Machine-learning estimates, not calculations

ML-estimated DFT-HSE06 run on gallium nitride, pair made of Be replacing Ga and a Ga self-interstitial (Be_Ga–Ga_i) (remark: shallow levels aren't counted) finished: E_CBM - E(+2/0) = 0.26 eV
surrogate DFT-HSE06 run on wurtzite AlN [P63mc], Ge on Al's site next to Mn on Al's site (remark: shallow levels aren't counted) finished: E_CBM - E(+3/+2) = 5.52 eV
ML-DFT-HSE06 run on zinc-blende silicon carbide, pair made of Al replacing Si and Y replacing C (AlSi–YC) (remark: shallow levels aren't counted) finished: E_CBM - E(0/-1) = 0.34 eV
ML-predicted DFT-HSE06 run on monoclinic HfO2 [P21/c], vacancy of Hf next to interstitial K (remark: shallow levels aren't counted) finished: E_CBM - E(+1/0) = 4.14 eV
ML-DFT-HSE06 run on monoclinic zirconia, pair made of Ga replacing Zr and I replacing O (GaZr–IO) (remark: shallow levels aren't counted) finished: E_CBM - E(+4/+2) = 4.57 eV
ML-predicted DFT-HSE06 run on HfZrO4 [Pc], Cd on Zr's site next to W on Hf's site, an ordered alloy (remark: shallow levels aren't counted) finished: E_CBM - E(+3/+2) = 5.39 eV